Surrogate-model predictions for real and hypothetical materials.

When Pu2Se3Te (space group #6) is calculated with ML-r²SCAN+rVV10, the energy of formation is -1.57 eV/atom.

When P6322 BaAl2O4(0001) on Fd-3m Si(100), fit 2 is calculated with ML-r²SCAN+rVV10 with HSE06 band edges, the valence offset (film less substrate) is -3.78 eV.

We ran ML-r²SCAN+rVV10 on a-TeO2–HfO2–Al2O3–Ta2O5 (45.5 mol% TeO2, 40.9 mol% HfO2, 9.1 mol% Al2O3, 4.5 mol% Ta2O5) (remark: a learned potential made the glass) and found that its formation energy is -2.51 eV/atom.

When C12H6F6N2O (space group #15) (300 K) is calculated with ML-r²SCAN+U, the isotopically pure lattice thermal conductivity is 1.44 W/(m K).

When CaLa2PtO6 (space group P21/c) is calculated with ML-r2SCAN, the hole mass is 2.77 m_e.

We ran ML-LDA on a (0 0 1)-oriented Au3In2Si surface (space group #63) and found that its work function is 4.60 eV.

We ran ML-HSE06+SOC on Hg0.375Zn0.625S0.625Se0.375/GaAs1−xSbx (x = 0.3125), (110) orientation, at the in-plane lattice constant of GaSb (remark: this method failed a lab check) and found that its electron barrier from the first layer into the second is 0.20 eV.

We ran ML-r2SCAN on HfPd on top of HfO2 (remark: a learned potential made the glass; this method failed a lab check) and found that its effective work function is 3.59 eV.